Estimates, from a fitted model

For each compound: ML-estimated c-axis length [nm]; ML-estimated bulk modulus [GPa]; ML-estimated thermal conductivity [W/m·K]
tetragonal Ce2 Eu1 Mn1 S5 [#140]: 1.066 64 1.11
Ti3Si0.4Ge0.6C2 [P63/mmc]: 1.959 170 31.9
tetragonal O5 Rb2 Si1 Ti1 [#129]: 0.841 62 2.07
NdGaPb [P63mc]: 0.993 62 4.43
HoMg4 [I4/mmm]: 0.715 41 29.3
Na5Ni2S5 [I4mm]: 0.918 31 1.80
tetragonal As1 S4 Yb1 [#142]: 1.047 37 1.92
Cu0.18ZrSe1.98S0.02 [P-3m1]: 1.166 58 1.33
trigonal Cu2 K1 S2 [#164]: 1.152 46 4.91
AgPd0.02Os0.98F6 [P-4c2]: 1.053 26 1.11
tetragonal La1 Na1 O4 Si1 [#82]: 0.797 100 2.30
trigonal As4 Cd3 Cs2 Sn1 [#164]: 1.318 30 1.02
Nd3Sm2Si4 [P41212]: 0.968 72 4.43
InY6Sn6 [P6/mmm]: 0.645 63 10.5
tetragonal Na1 O10 Se4 Y1 [#133]: 1.190 31 1.33
rhombohedral Ag$_{0.99}$Cu$_{0.01}$CrSe$_2$ [#160]: 2.199 58 0.50